# Output of a DFT surrogate (not calculations)

According to ML-HSE06, BiAtH2 in C2/m has a predicted smallest same-k valence-to-conduction gap with SOC of 1.34 eV. At the ML-HSE06 level, Na$_{2}$U$_{2}$GeO$_{8}$F$_{2}$ in I4$_{1}$/amd shows a predicted smallest same-k valence-to-conduction gap with SOC of 3.97 eV. At the ML-HSE06 level, Rb$_{4}$Au$_{2}$BiSb in Amm2 shows a predicted smallest same-k valence-to-conduction gap with SOC of 1.52 eV. According to ML-HSE06, silver orthosilicate in P4$_{2}$/n has a predicted smallest same-k valence-to-conduction gap with SOC of 2.23 eV. According to ML-HSE06, CsNaCuBrCl$_{2}$ in Pnnm has a predicted smallest same-k valence-to-conduction gap with SOC of 3.62 eV. At the ML-r²SCAN+rVV10 level, Rb2PdI3F in Amm2 shows a predicted smallest same-k valence-to-conduction gap with SOC of 1.03 eV. At the ML-GW (G0W0@r²SCAN) level, zinc silicon diarsenide in I-42d shows a predicted smallest same-k valence-to-conduction gap with SOC of 1.87 eV. At the ML-HSE06 level, Ba$_{2}$WO$_{5}$ in P-31c shows a predicted smallest same-k valence-to-conduction gap with SOC of 4.37 eV.